Estimated by a model fitted to DFT

monoclinic HfO2 (space group P21/c), defect pair of Nb on the Hf site and Zr on the Hf site (NbHf–ZrHf)
functional: estimated hybrid DFT (HSE06)
pairing energy (energy cost of separating the pair) for neutral pair from neutral constituents: 0 eV